However they are worded, all statements below give machine-learned estimates of the named method's results, not calculations or measurements. Some random noise has been added.

[ML-HSE06] The binding energy Eb (neutral pair from neutral constituents, energy cost of separating the pair) for the Li_i–As_Ge center in diamond-cubic germanium is about 0.4 eV.
Note on Al₂O₃ (0001) (corundum structure) coated with Bi (0001), with 2.29 ML of Cl at the boundary (remark: this method failed a lab check: a work of adhesion's change between two substrates): relaxed work of separation with ML-r2SCAN+rVV10 is 0.8 J m⁻².
For the binding energy for neutral pair from neutral constituents (positive means attraction) for the tungsten interstitial paired with a bromine dopant on an arsenic site in CuAu-I ordered InGaAs₂ (an ordered alloy), the ML-HSE06 value is 0.5 eV.
For substitutional Be at the buried interface of VN-covered Si (001) (remark: an idealized interface), the bulk-to-interface segregation energy at the ML-r²SCAN level of theory is -2.3 eV.
With ML-r²SCAN, the dopant segregation energy (best interface site relative to the semiconductor interior, negative if the interface is preferred) for an extra Li atom between lattice sites sitting between the Zr₃Cu₄Si₂ film and the Si (110) surface (remark: an idealized interface) is about -1.01 eV.
In the case of an Au_{i}-Fe_{Hf} pair in monoclinic HfO2, the complex binding energy (positive = bound) for neutral pair from neutral constituents from ML-HSE06 is about 2.4 eV.
For Be on Ga's site next to interstitial Sc in β-Ga2O3 (C2/m), the ML-HSE06 binding energy (positive if they attract) (between neutral defects) is 5.3 eV.
As for a layer of Ni (111) on a substrate of Hf-terminated SrHfO₃ (101) (orthorhombic perovskite type) with 8.3 atoms of F per square nanometre sandwiched between them (remark: this method failed a lab check: a work of adhesion's change between two substrates), the relaxed interfacial work of separation with ML-r2SCAN+rVV10 comes out at 1.2 J m⁻².
If ML-r2SCAN+rVV10 is used for an overlayer of Co (0001) on Al-terminated Ti₂AlN (0001) (211 MAX type) with 8.7 atoms of F per square nanometre at the buried interface (remark: this method has passed no lab check, and failed one on pairs that react), the resulting relaxed work of adhesion is about 2.6 J m⁻².
Within ML-r²SCAN, the relaxed work of separation for the Ag (111)-on-MgAl₂O₄ (001) (spinel type) interface carrying 10.7 Cr atoms per square nanometre (remark: not checked against measurements) comes to 0.8 J m⁻².
The entry for a tantalum–magnesium defect pair (Ta_i–Mg_Ge) in zincblende SiGe (chemically ordered alloy) records the ML-HSE06 binding energy (positive if they attract) (between neutral defects) as about 2.2 eV.
Q: What is the ML-r²SCAN energy of segregation (dopant at the optimal interface site minus dopant in the semiconductor) for the Rh₂Si/SiGe (001) heterointerface hosting Mo at an interstitial site (remark: an idealized interface)? A: about -2.02 eV.
Next is vanadium at a substitutional site neighboring F at a substitutional site in diamond-cubic germanium (Fd3̄m, No. 227), where ML-HSE06 puts the E_bind for neutral pair from neutral constituents (> 0 is attractive) at about 2.2 eV.
The ML-r2SCAN+rVV10 prediction for the relaxed work of separation of the Ti (0001)/Sr-terminated SrHfO₃ (010) (orthorhombic perovskite type) interface after the addition of C at a dose of 1.0e15 cm^-2 (remark: this method failed a lab check: a work of adhesion's change between two substrates) is 1.0 J m⁻².
Modelling Bi on Si's site next to interstitial Pd in diamond cubic Si (Fd-3m) with ML-HSE06, one finds that the association energy for neutral defects (> 0 is attractive) is 0.68 eV.
For an Ag–B defect pair (Ag_{i}–B_{Hf}) in hafnon (HfSiO4), the ML-HSE06 Eb (neutral pair from neutral constituents, isolated defects minus complex) is 8.1 eV.
For the Eb for neutral defects (positive means attraction) for a nitrogen–fluorine defect pair (N_i–F_O) in magnesium oxide (MgO), the ML-HSE06 value is 3.7 eV.
Estimated complex binding energy (neutral defects, positive if bound) for a vacancy of La next to P on Al's site in rhombohedral LaAlO3 (R-3c) (ML-HSE06): 5.39 eV.
